Estimated by a model fitted to DFT

{"compound": "MnAs(10-10)/Sr2ZnN2(001) stack", "method": "ML-r2SCAN+rVV10", "remark": "this method failed a lab check: work of separation", "W_sep [J/m²]": 0.72}